# Surrogate-model predictions for materials that may not exist (not calculations)

With ML-HSE06 + SOC, we obtain for the Si/Si1−xGex (x = 0.84375) heterojunction on Si0.5Ge0.5(001) (remark: this method failed a lab check) a valence band offset ΔEv (positive if lower in Si0.15625Ge0.84375) of -0.63 eV.
With ML-r2SCAN+U, we obtain for Cs2W2O7 (P21/c) an E_form of -2.33 eV per atom.
Calculations on Sm3RbF10 (Fm-3m, no. 225) with ML-HSE06 hybrid DFT (remark: 4f levels left out) yield a predicted band gap of 9.09 eV.
Calculations on C8H5CuN2O2 (P21/c, no. 14) with ML-r2SCAN+rVV10 yield a hole effective mass of 6.1 m_0.